Learned estimates of DFT results for known or invented materials (not calculations).

With ML-r2SCAN with HSE06's shift, we obtain for amorphous S21Ti6Se73 (remark: a learned potential made the glass; this method failed a lab check) a predicted Tauc optical gap of 1.50 eV.
Calculations on amorphous phosphorus silicon aluminum oxide (P₀.₄₇Si₀.₄₁Al₀.₁₂O₂.₁₇₅) with ML-r2SCAN with HSE06's shift (remark: a learned potential made the glass; this method failed a lab check) yield a predicted Tauc optical gap of 7.61 eV.
Calculations on amorphous tellurium bismuth hafnium silicon oxide (Te₀.₇₂Bi₀.₁₇Hf₀.₀₆Si₀.₀₅O₁.₉₁₅) with ML-r2SCAN with HSE06's shift (remark: a learned potential made the glass; this method failed a lab check) yield a predicted Tauc optical gap of 3.64 eV.
With ML-r2SCAN with HSE06's shift, we obtain for amorphous Sb-S-Te-As (28 at.% S, 19 at.% Te and 14 at.% As, balance Sb) (remark: a learned potential made the glass; this method failed a lab check) a predicted Tauc optical gap of 0.83 eV.
Calculations on amorphous aluminum zirconium silicon oxide (Al₀.₇₇Zr₀.₁₄Si₀.₀₉O₁.₆₁₅) with ML-r2SCAN with HSE06's shift (remark: a learned potential made the glass; this method failed a lab check) yield a predicted Tauc optical gap of 5.66 eV.
With ML-r2SCAN with HSE06's shift, we obtain for amorphous Si67Zr21B12 oxide (remark: a learned potential made the glass; this method failed a lab check) a predicted Tauc optical gap of 6.00 eV.
Calculations on amorphous strontium zirconium magnesium oxide (Sr₀.₅₃Zr₀.₂₅Mg₀.₂₂O₁.₂₅) with ML-r2SCAN with HSE06's shift (remark: a learned potential made the glass; this method failed a lab check) yield a predicted Tauc optical gap of 4.82 eV.
Calculations on amorphous aluminum strontium oxide (Al₀.₇₁Sr₀.₂₉O₁.₃₅₅) with ML-r2SCAN with HSE06's shift (remark: a learned potential made the glass; this method failed a lab check) yield a predicted Tauc optical gap of 5.28 eV.